{"formula": "BiNaO3", "sg": "R-3, No. 148", "xc": "ML-G0W0 with spin-orbit coupling", "predicted band-gap energy [eV]": 2.95}
{"formula": "PdCeRa2O6", "sg": "Fm-3m, No. 225", "xc": "ML-r2SCAN, without spin-orbit coupling, over all directions", "average electron effective mass [m₀]": 7.7}
{"formula": "Zr2As", "sg": "I41/amd, No. 141", "case": "(100) surface", "xc": "an ML model of the study of adsorption in HSE06 (starting from r2SCAN's structures)", "O adsorption energy (HSE06) [eV]": -3.23}
{"formula": "In0.8125Ga0.1875As0.5625P0.4375/In0.75Ga0.25As0.875P0.125 heterojunction, coherently strained to (001)-oriented InP", "xc": "ML-HSE06 + SOC", "remark": "this method failed a lab check", "conduction-band offset (In0.75Ga0.25As0.875P0.125 minus In0.8125Ga0.1875As0.5625P0.4375) [eV]": -0.14}